compound	space group	functional	stiffness matrix element C$_{33}$ [GPa]
VIr	P4/mmm	ML-r2SCAN meta-GGA	467
Zn$_3$Au$_4$Pr	Cm, monoclinic	ML-r2SCAN meta-GGA	133
AgCrCaP	P$\bar{3}$m1, trigonal	ML-r2SCAN meta-GGA	102
BiLaO$_3$	Pnma, orthorhombic	ML-r2SCAN meta-GGA	143
CrPd6Zn	P4/mmm	ML-r2SCAN meta-GGA	207
Al$_3$HfYSi$_2$	Cm, monoclinic	ML-r2SCAN meta-GGA	204
Fe$_9$Al$_3$Mn$_4$Hf$_{16}$	Cmcm, orthorhombic	ML-r2SCAN meta-GGA	222
CaRb$_4$Cl$_6$	R$\bar{3}$c, rhombohedral	ML-r2SCAN+rVV10	35
Ca2GdNbO6	P21/c	ML-r2SCAN meta-GGA	253
Au$_4$IrTa	P4/nmm, tetragonal	ML-r2SCAN meta-GGA	210
Ga$_4$ZnRh$_3$In$_2$	P$\bar{4}$m2, tetragonal	ML-r2SCAN meta-GGA	162
NdAg₄Ge₈Bi₂Au₈	P6₃/mmc, #194	ML-r2SCAN meta-GGA	126
Nb$_2$Sb$_3$Pd$_3$	C2/m, monoclinic	ML-r2SCAN meta-GGA	177
Sc3MoAl3Ga2	P-62m	ML-r2SCAN meta-GGA	168
Ga$_2$Rh$_2$Mg	P4/mbm, tetragonal	ML-r2SCAN meta-GGA	237
ZrZn3Ir2Pt4	R3m	ML-r2SCAN meta-GGA	319